Machine-learning estimates, not calculations

Crystal; System; Method; Remark; (2+/0) level relative to the valence band maximum [eV]
baddeleyite-type HfO2; Ca_{Hf}–Be_{i} pair; ML-HSE06; shallow levels aren't counted; 0.64